Fe(110) on LiTaO3(11−20) (lithium niobate structure) by ML-r²SCAN+rVV10 (remark: this method failed a lab check) => work of separation W$_{sep}$ 1.90 J m⁻²
Cu3Au(111) on LiF(110) (rock salt structure) by ML-r²SCAN+rVV10 (remark: this method failed a lab check) => work of separation W$_{sep}$ 0.54 J m⁻²
Zn(0001) on YSi(010) (CrB structure) by ML-r²SCAN+rVV10 (remark: this method failed a lab check) => work of separation W$_{sep}$ 1.82 J m⁻²
Sb(0001) on Pd2Si(11−21) (Fe2P structure) by ML-r²SCAN+rVV10 (remark: this method failed a lab check) => work of separation W$_{sep}$ 1.16 J m⁻²
C40-type TaSi$_2$(10−11) covered by CuPd(110) by ML-r²SCAN+rVV10 (remark: this method failed a lab check) => work of separation W$_{sep}$ 3.74 J m⁻²
TiSi$_2$(010) (C49 type) covered by CuPd(110) by ML-r²SCAN+rVV10 (remark: this method failed a lab check) => work of separation W$_{sep}$ 3.67 J m⁻²
rock salt-type TaC(001) covered by Pd(111) by ML-r²SCAN+rVV10 (remark: this method failed a lab check) => work of separation W$_{sep}$ 3.34 J m⁻²
SiO$_2$(100) (rutile type) covered by La(111) by ML-r²SCAN+rVV10 (remark: this method failed a lab check) => work of separation W$_{sep}$ 0.92 J m⁻²